| formula | functional | remark | ΦBn [eV] |
|---|---|---|---|
| NbH2/O-terminated diamond(100) | ML-r²SCAN with HSE06 band edges | this method failed a lab check | 3.6 |
| TaPt3/CdTe(110) | ML-r²SCAN with HSE06 band edges | this method failed a lab check | 0.1 |
| Ir/ZnO(0001) | ML-r²SCAN with HSE06 band edges | this method failed a lab check | 1.1 |
| ScRe2/Si(100) | ML-r²SCAN with HSE06 band edges | this method failed a lab check | 0.3 |
| ScNiSi on GaN(0001) | ML-r²SCAN with HSE06 band edges | this method failed a lab check | 1.0 |
| NiAl/InGaP2(001) | ML-r²SCAN with HSE06 band edges | this method failed a lab check | 0.8 |
| Nb3Pt/GaP(110) | ML-r²SCAN with HSE06 band edges | this method failed a lab check | 1.1 |
| VIr3/diamond(111) | ML-r²SCAN with HSE06 band edges | this method failed a lab check | 4.3 |
| ZrPd3/GaAs(100) | ML-r²SCAN with HSE06 band edges | this method failed a lab check | 0.6 |
| Ta/GaN(0001) | ML-r²SCAN with HSE06 band edges | this method failed a lab check | 0.6 |
| V3Ge/CdZnTe2(110) | ML-r²SCAN with HSE06 band edges | this method failed a lab check | 0.5 |
| TaC/4H-SiC(000-1) | ML-r²SCAN with HSE06 band edges | this method failed a lab check | 0.2 |
| YAu on GaP(110) | ML-r²SCAN with HSE06 band edges | this method failed a lab check | 1.0 |
| MoNi3/AlGaAs2(001) | ML-r²SCAN with HSE06 band edges | this method failed a lab check | 1.0 |
| Na/AlGaN2(0001) | ML-r²SCAN with HSE06 band edges | this method failed a lab check | 0.8 |
| RhSi/SiGe(110) | ML-r²SCAN with HSE06 band edges | this method failed a lab check | 0.8 |